Estimates from a network trained on simulations (not first-principles results)

Compound	Space group	Case	Theory	Remark	Transition level above valence band (+1/0) [eV]
NaGaTi2O6	Cmcm	F on O's site	ML-hybrid DFT (HSE06)	further charges may be stable	4.00
Mg2SnSiP4	I-4	P vacancy	ML-hybrid DFT (HSE06)	further charges may be stable	1.23